| compound | space group | theory | linear-in-k valence-band spin-splitting parameter [eV Å] |
|---|---|---|---|
| monoclinic CGaNa₂O₇P | P2₁/m | ML-r2SCAN + spin-orbit coupling | 0.0000 |
| monoclinic Cd₂N₂₀O₅Si₁₅Zn₃ | Cm | ML-r2SCAN + spin-orbit coupling | 0.0481 |
| triclinic NaNbRb₂Se₄ | P-1 | ML-r2SCAN + spin-orbit coupling | 0.0000 |
| triclinic BiCl₃F₃H₂Rb | P-1 | ML-r2SCAN + spin-orbit coupling | 0.0000 |
| Mg3Sr2Si2P6 | P3m1 | ML-r2SCAN + spin-orbit coupling | 0.0691 |
| orthorhombic LaMo₂N₆Y | Pbcn | ML-r2SCAN + spin-orbit coupling | 0.0000 |
| tetragonal CsH₄In | I4₁/amd | ML-r2SCAN + spin-orbit coupling | 0.0000 |
| MgNiPt2O6 | Cmmm | ML-r2SCAN + spin-orbit coupling | 0.0000 |